Crystal & Functional & Remark & Ideal work of separation [J m-2] \\
\hline
Fm$\bar{3}$m ScN(100) deposited on Fm$\bar{3}$m PbS(110) & ML-r2SCAN+rVV10 & this method failed a lab check & 0.65 \\
Fm$\bar{3}$m Au(110) deposited on I4/mmm CaO$_{2}$(001) & ML-r2SCAN+rVV10 & this method failed a lab check & 0.72 \\
Im-3m Li(110) on I4/mmm Na3PaF8(001) & ML-r2SCAN+rVV10 & this method failed a lab check & 0.97 \\
I$\bar{4}$2d CuInTe$_{2}$(110) deposited on P2$_{1}$/c Bi$_{2}$O$_{3}$(010) & ML-r2SCAN+rVV10 & this method failed a lab check & 0.45 \\
Pnma Sr$_{3}$GeO(100) deposited on P6$_{3}$/mmc Ru(10$\bar{1}$0), fit 3 & ML-r2SCAN+rVV10 & this method failed a lab check & 2.14 \\
Cmcm YSi(010) deposited on Pm$\bar{3}$m SrTiO$_{3}$(110) & ML-r2SCAN+rVV10 & this method failed a lab check & 1.61 \\
P2$_{1}$/c La$_{2}$Si$_{2}$O$_{7}$(011) deposited on Fm$\bar{3}$m Cu(100) & ML-r2SCAN+rVV10 & this method failed a lab check & 0.89 \\
P6$_{3}$/mmc Mg(0001) deposited on F$\bar{4}$3m AlSb(111)B & ML-r2SCAN+rVV10 & this method failed a lab check & 1.14 \\
P2$_{1}$/c La$_{2}$Si$_{2}$O$_{7}$(001) deposited on Pnma Ca$_{2}$Sn(101) & ML-r2SCAN+rVV10 & this method failed a lab check & 1.45 \\
Fd$\bar{3}$m La$_{2}$Zr$_{2}$O$_{7}$(110) deposited on I4/mmm In(110), fit 4 & ML-r2SCAN+rVV10 & this method failed a lab check & 0.60 \\
Pnma PbBi$_{2}$S$_{4}$(001) deposited on Fd$\bar{3}$m Y$_{2}$Ti$_{2}$O$_{7}$(110) & ML-r2SCAN+rVV10 & this method failed a lab check & 0.60 \\
Pm$\bar{3}$m LaSn$_{3}$(110) deposited on Fm$\bar{3}$m Cu(100), fit 4 & ML-r2SCAN+rVV10 & this method failed a lab check & 2.11 \\
Fm-3m NaBr(100) on F-43m LiAlGe(110), fit 2 & ML-r2SCAN+rVV10 & this method failed a lab check & 0.33 \\
Imma BaAg$_{2}$(011) deposited on I$\bar{4}$2d AgAlTe$_{2}$(110) & ML-r2SCAN+rVV10 & this method failed a lab check & 0.98 \\
Pnma NdScO3(100) on P63/mcm Ti5Si3(0001) & ML-r2SCAN+rVV10 & this method failed a lab check & 2.30 \\
R$\bar{3}$m Bi(0001) deposited on Cmcm Ta$_{3}$N$_{5}$(110) & ML-r2SCAN+rVV10 & this method failed a lab check & 0.50 \\
Pnma GaO$_{2}$H(100) deposited on Fm$\bar{3}$m TbN(100) & ML-r2SCAN+rVV10 & this method failed a lab check & 0.77 \\
P6/mmm LaCu$_{2}$(0001) deposited on P$\bar{6}$c2 BaTiSi$_{3}$O$_{9}$(11$\bar{2}$0) & ML-r2SCAN+rVV10 & this method failed a lab check & 2.04 \\
R-3m BaNiF6(11-20) on Cmcm YGe(001) & ML-r2SCAN+rVV10 & this method failed a lab check & 3.55 \\
Fd$\bar{3}$m LaRh$_{2}$(111) deposited on P3$_{1}$21 BiPO$_{4}$(10$\bar{1}$0) & ML-r2SCAN+rVV10 & this method failed a lab check & 2.12 \\
Fm$\bar{3}$m Ag(111) deposited on Fddd TiGe$_{2}$(111) & ML-r2SCAN+rVV10 & this method failed a lab check & 1.68 \\
F-43m ScPdSb(110) on Pm-3m SrTiO3(100) & ML-r2SCAN+rVV10 & this method failed a lab check & 1.39 \\
Cmcm BaPd(010) deposited on P6$_{3}$/mmc Pm(0001) & ML-r2SCAN+rVV10 & this method failed a lab check & 1.19 \\
Immm CsO(011) on Fm-3m LaTe(100), fit 2 & ML-r2SCAN+rVV10 & this method failed a lab check & 0.19 \\
F-43m TmNiSb(110) on Fm-3m ThGe(100) & ML-r2SCAN+rVV10 & this method failed a lab check & 1.98 \\
P63mc BeO(0001)A on I-42d CuAlS2(103) & ML-r2SCAN+rVV10 & this method failed a lab check & 1.69 \\
P6/mmm CoSn(10$\bar{1}$0) deposited on P2$_{1}$/m TaS$_{3}$(10$\bar{2}$) & ML-r2SCAN+rVV10 & this method failed a lab check & 1.27 \\
R-3 ZnPtF6(01-12) on P3121 B2O3(01-11) & ML-r2SCAN+rVV10 & this method failed a lab check & 0.41 \\
P6$_{3}$/mmc Hf(0001) deposited on R$\bar{3}$c Zr$_{3}$O(0001) & ML-r2SCAN+rVV10 & this method failed a lab check & 4.10 \\
Pm-3m SrHg(110) on Pmmn Cu3Sn(021), fit 4 & ML-r2SCAN+rVV10 & this method failed a lab check & 1.71 \\
P2$_{1}$/c Bi$_{2}$O$_{3}$(010) deposited on P4$_{2}$/nmc HfO$_{2}$(101) & ML-r2SCAN+rVV10 & this method failed a lab check & 0.90 \\
R-3m CdCN2(01-12) on P-4m2 AlGaAs2(100) [zincblende (110)], fit 2 & ML-r2SCAN+rVV10 & this method failed a lab check & 0.95 \\